| Formula | Space group | Method | Remark | Top optical phonon [cm-1] |
|---|---|---|---|---|
| La10MgMo9O36 | P-1 | ML-r2SCAN+U | without LO-TO splitting | 766 |
| MgCu₃Si₄O₁₂ | Im3̄ | ML-r2SCAN+U | without LO-TO splitting | 835 |
| Ca₂HfPoO₆ | P1̄ | ML-DFT-r2SCAN | without LO-TO splitting | 703 |
| CuTlCr4Se8 | F-43m | ML-DFT-r2SCAN | without LO-TO splitting | 273 |